ML-r²SCAN+rVV10 and r²SCAN predicts that monoclinic CdMg2Te3 in Cc has a maximum e31,f of a clamped film of 0.128 C/m2. ML-r2SCAN gives orthorhombic Zn2Sc2O5 in Pca21 a maximum e31,f of a clamped film of 0.264 C/m2. ML-r²SCAN+rVV10 and r²SCAN gives AgGaSnSe4 in I-4 a maximum e31,f of a clamped film of 0.237 C/m2. ML-r2SCAN gives orthorhombic InBSeS in I212121 a maximum e31,f of a clamped film of 0.51 C/m2. ML-r2SCAN gives cubic Cs3AsSe4 in I-43m a maximum e31,f of a clamped film of 0.319 C/m2. ML-r2SCAN gives orthorhombic Ag2GeS3 in Cmc21 a maximum e31,f of a clamped film of 0.339 C/m2. ML-r²SCAN+rVV10 and r²SCAN predicts that rhombohedral BiSbTe2S in R3m has a maximum e31,f of a clamped film of 0.51 C/m2. ML-r²SCAN+U+rVV10 and PBEsol+U gives monoclinic Ta6IrCl17 in C2 a maximum e31,f of a clamped film of 0.111 C/m2. ML-r2SCAN predicts that monoclinic RbMgVO4 in P21 has a maximum e31,f of a clamped film of 0.289 C/m2. ML-r2SCAN gives orthorhombic Na3Ge3W2N3O7 in Pca21 a maximum e31,f of a clamped film of 0.276 C/m2. ML-r2SCAN gives K5Nb2Ge5As3Se2O3 in Pca21 a maximum e31,f of a clamped film of 0.132 C/m2. ML-r2SCAN predicts that La10Mo3Se24 in C2 has a maximum e31,f of a clamped film of 0.38 C/m2. ML-r²SCAN+rVV10 and r²SCAN gives NaLi3In4Sn4Te16 in I-4 a maximum e31,f of a clamped film of 0.142 C/m2. ML-r²SCAN and HSE06 gives monoclinic CsCrP2Se7 in C2 a maximum e31,f of a clamped film of 0.198 C/m2. ML-r2SCAN gives triclinic Rb16Mn4Sn3O30 in P1 a maximum e31,f of a clamped film of 0.225 C/m2. ML-r2SCAN predicts that orthorhombic SrGeOTe2 in P212121 has a maximum e31,f of a clamped film of 0.166 C/m2.